La$_3$N$_5$Nb$_2$S$_2$ (space group I4/mmm)
functional: ML-r2SCAN shifted to the HSE06 gap
n$_o$(589 nm): 3.51

Np$_3$Rb$_4$Se$_8$U (space group P$\bar{3}$)
functional: ML-r2SCAN+rVV10 shifted to the HSE06 gap
n$_o$(589 nm): 2.39

Ba5Tb3O12F (space group P63/m)
functional: ML-r2SCAN+U shifted to the HSE06 gap
n$_o$(589 nm): 1.87

KS$_2$Sc (space group R$\bar{3}$m)
functional: ML-r2SCAN shifted to the HSE06 gap+SOC
n$_o$(589 nm): 2.49

Sr4CuZnMo2O12 (space group P4/m)
functional: ML-r2SCAN shifted to the HSE06 gap
n$_o$(589 nm): 2.33

RbInAs (space group R3m)
functional: ML-r2SCAN shifted to the HSE06 gap+SOC
n$_o$(589 nm): 3.51

F$_6$FeRh (space group R$\bar{3}$)
functional: ML-r2SCAN+U shifted to the HSE06 gap
n$_o$(589 nm): 1.87

CaGeMo$_2$O$_8$ (space group R$\bar{3}$)
functional: ML-r2SCAN+U shifted to the HSE06 gap
n$_o$(589 nm): 2.28

AgInSe$_2$ (silver indium selenide) (space group P$\bar{4}$m2)
functional: ML-r2SCAN+rVV10 shifted to the HSE06 gap
n$_o$(589 nm): 2.75

CKNpO$_5$ (space group P6$_3$/mmc)
functional: ML-r2SCAN shifted to the HSE06 gap
n$_o$(589 nm): 1.71

Br$_6$GaMnSc (space group P312)
functional: ML-r2SCAN+U+rVV10 shifted to the HSE06 gap
n$_o$(589 nm): 2.17

Cl$_6$MoZn (space group R$\bar{3}$)
functional: ML-r2SCAN+U shifted to the HSE06 gap
n$_o$(589 nm): 2.23